Machine-learning estimates, not calculations

formula, symmetry, case, method, result
monoclinic Ga2O3, -, C-W pair (C_Ga–W_Ga), ML-predicted DFT-HSE06, association energy (isolated defects minus complex) for C_Ga[+] + W_Ga[0] + 2 e⁻ ⇌ (C_Ga-W_Ga)[−] 0.46 eV
monoclinic ordered Hf0.5Zr0.5O2, No. 7, "Ti-Li pair (Ti_Hf–Li_i), ordered alloy", ML-predicted DFT-HSE06, association energy (isolated defects minus complex) for Ti_Hf[2−] + Li_i[+] ⇌ (Ti_Hf-Li_i)[−] 0.9 eV
ferroelectric orthorhombic HfO2, -, Re-S pair (Re_Hf–S_O), ML-predicted DFT-HSE06, association energy (isolated defects minus complex) for EF at the CBM 0.74 eV
α-Al2O3, R-3c, Y on Al's site next to interstitial Fe, ML-predicted DFT-HSE06, association energy (isolated defects minus complex) for Y_Al[0] + Fe_i[+] ⇌ (Y_Al-Fe_i)[+] 0.25 eV
β-Si3N4, No. 176, O-Si pair (O_N–Si_i), ML-predicted DFT-HSE06, association energy (isolated defects minus complex) for O_N[−] + Si_i[−] ⇌ (O_N-Si_i)[2−] 2.5 eV
HfSiO4, I41/amd, Be on Hf's site next to Sb on Hf's site, estimated DFT-HSE06, association energy (isolated defects minus complex) for Be_Hf[2−] + Sb_Hf[2−] ⇌ (Be_Hf-Sb_Hf)[4−] -0.77 eV
GaN, -, Y-Y pair (Y_Ga–Y_Ga), ML-DFT-HSE06, association energy (isolated defects minus complex) for Y_Ga[0] + Y_Ga[0] ⇌ (Y_Ga-Y_Ga)[0] -0.11 eV
monoclinic ZrO2, P21/c, Fe on Zr's site next to S on O's site, ML-estimated DFT-HSE06, association energy (isolated defects minus complex) for Fe_Zr[−] + S_O[0] ⇌ (Fe_Zr-S_O)[−] 0.73 eV
4H-SiC, P63mc, Sc on Si's site next to interstitial O, ML-estimated DFT-HSE06, association energy (isolated defects minus complex) for Sc_Si[0] + O_i[0] ⇌ (Sc_Si-O_i)[0] 1.33 eV
Si, -, vacancy-Cu pair (V_Si–Cu_i), ML-estimated DFT-HSE06, association energy (isolated defects minus complex) for V_Si[−] + Cu_i[+] ⇌ (V_Si-Cu_i)[0] 1.69 eV
c-In2O3, -, Na-H pair (Na_In–H_i), ML-predicted DFT-HSE06, association energy (isolated defects minus complex) for Na_In[0] + H_i[+] ⇌ (Na_In-H_i)[+] 0.81 eV